Neural-network predictions for possibly hypothetical materials (not calculations)

ML-r2SCAN+rVV10 predicts that Np3K2Cs4Te9 (P-1) has a heat of formation of -1.27 eV atom⁻¹.
ML-HSE06 predicts that copper-site vanadium in CuKS (Pnma) (remark: further charges may be stable) has a transition level ε(−/0) measured from the VBM of 2.92 eV.
ML-r2SCAN predicts that melt-quenched amorphous Mo75B19Hf6 (remark: a learned potential made the glass; the modulus is about 15% above a fully relaxed glass's) has a tensile modulus of 194 GPa.
ML-r2SCAN+rVV10 gives Hf7Sb5 (Cm) a heat of formation of -0.57 eV atom⁻¹.
ML-r2SCAN predicts that the (331) Tc2InSi surface (Fm-3m) has a specific surface energy of 1.38 J/m².
ML-r2SCAN predicts that Cu3Re7Ni8Pt28 (P-3m1) has a heat of formation of -0.13 eV atom⁻¹.
ML-r2SCAN+rVV10 gives ErNaP2S6 (P-31c) a bulk modulus of 23.6 GPa.
ML-r2SCAN+rVV10 predicts that glassy Si66H23N11 (density 2.341 g/cm³) (remark: a learned potential made the glass) has a formation energy per atom of 0.02 eV atom⁻¹.